Surrogate-model predictions

| compound | functional | remark | work of separation W_sep [J/m^2] |
|---|---|---|---|
| I4/mcm Hf2Si(101)/R-3m Ba2NF(10-14) | estimated r2SCAN+rVV10 | this method failed a lab check: work of separation | 1.58 |
| I4/mcm Mo5Ge3(110)/I-4 Ti3Ge(110) | estimated r2SCAN+rVV10 | - | 3.9 |
| Fd-3m NdPt2(100)/Fm-3m Co2FeAl(100) | estimated r2SCAN+rVV10 | - | 3.81 |
| Pmmn Ag3Sn(100)/P63/mmc Tm(10-11) | estimated r2SCAN+rVV10 | - | 2.59 |
| Zn(0001)/ZnTiO3(10−14) (ilmenite structure) | estimated r2SCAN+rVV10 | this method failed a lab check: a work of adhesion's change between two substrates | 0.63 |
| Fd-3m C(100)/F-43m BN(110) | estimated r2SCAN+rVV10 | - | 3.71 |
| P63/mmc Nb2GaC(0001)/F-43m ZnSe(110) | estimated r2SCAN+rVV10 | this method failed a lab check: work of separation | 2.62 |
| I4/mcm Cr5B3(001)/Fm-3m ZrB12(100) | estimated r2SCAN+rVV10 | - | 6.53 |